Output of a DFT surrogate for materials that may not exist (not simulated directly).

[ML-r²SCAN+rVV10] amorphous antimony-tellurium-selenium (7 at.% Sb, 70 at.% Te and 23 at.% Se) (remark: a learned potential made the glass): average coordination number = 2.3
[ML-r2SCAN] FeNb4Sn12Ti7 (space group Cmmm): Poisson coefficient = 0.257
[ML-r2SCAN] Co2ScTi (space group P21/m): single-crystal elastic constant C13 = 81 GPa
[ML-r²SCAN+rVV10 with HSE06 band edges] Ba5Sb4 (space group Cmce), Se_Sb, at the allowed chemical potentials that minimize its formation energy (remark: further charges may be stable): formation energy (charge -1, Fermi level at VBM) = 0.81 eV
[ML-r2SCAN] Ba2CaPd2 (space group C2/m): imaginary part of the interband dielectric function at 1.25 eV = 18.3
[ML-r²SCAN+rVV10] PbSe3Tl4 (space group P4/ncc): in-plane (ab) electron effective mass = 0.218 mₑ
[ML-r2SCAN] CuNiSn (space group P42/mmc): cohesive energy of the solid = 3.99 eV/atom
[ML-r²SCAN+rVV10] C16H16Cl6O8 (space group C2): ratio of bulk to shear moduli (K/G) = 2.16
[ML-r²SCAN+rVV10] Cu(111)/YF3(001) interface (remark: this method failed a lab check): Young–Dupré contact angle = 133 °
[ML-r2SCAN] AgCa2S4Sm (space group Fmm2): maximum thickness-shear electromechanical coupling coefficient k² = 2.7 %
[ML-r2SCAN] Pd2PtZr (space group I4/mmm): spectral reflectance R(λ) at 650 nm = 50.8 %
[ML-r²SCAN+U shifted to the HSE06 gap] K2GeP2O7 (space group P-421m): direct-transition absorption coefficient α(589 nm) = 0.0 per μm